Predictions of a model fitted to DFT (not simulated directly).

crystal, theory, remark, density ρ [g cm⁻³]
amorphous Si51Al30Sr19 oxide, ML-r²SCAN+rVV10, a learned potential made the glass, 2.91
amorphous In34Cu23Ta22P21, ML-DFT-r2SCAN, a learned potential made the glass, 9.16
amorphous Zr45Ge28W24Al3 oxide, ML-r²SCAN+rVV10, a learned potential made the glass, 5.14
amorphous (SiO2)0.639(B2O3)0.224(Nb2O5)0.136, ML-r²SCAN+rVV10, a learned potential made the glass, 2.58
amorphous Co68Zr16Sc16, ML-DFT-r2SCAN, a learned potential made the glass, 7.16
amorphous (TeO2)0.734(In2O3)0.165(Ga2O3)0.076(Sc2O3)0.025, ML-r²SCAN+rVV10, a learned potential made the glass, 5.65
amorphous (Ta2O5)0.311(Nb2O5)0.17(WO3)0.326(SiO2)0.193, ML-r²SCAN+rVV10, a learned potential made the glass, 5.44
amorphous (La2O3)0.869(ZrO2)0.131, ML-r²SCAN+rVV10, a learned potential made the glass, 6.17
amorphous Ge24As28Sb48, ML-r²SCAN+rVV10, a learned potential made the glass, 5.70
amorphous Si40Y38P22 oxide, ML-r²SCAN+rVV10, a learned potential made the glass, 3.53
amorphous (Ta2O5)0.515(ZrO2)0.485, ML-r²SCAN+rVV10, a learned potential made the glass, 7.07
amorphous In51Ge29Ga20 oxide, ML-r²SCAN+rVV10, a learned potential made the glass, 5.88